At the ML-HSE06 level, Rb7Mo3O13 (space group P-1) shows a predicted bandgap energy of 3.09 eV.

According to ML-HSE06, Cu2Te2Se3S3 (space group P-1) has a predicted bandgap energy of 0.52 eV.

At the ML-HSE06 with spin-orbit coupling level, BeSnAsP (space group Cc) shows a predicted bandgap energy of 1.30 eV.

According to ML-HSE06, HfRh3Ge6 (space group P6322) has a predicted bandgap energy of 0.00 eV.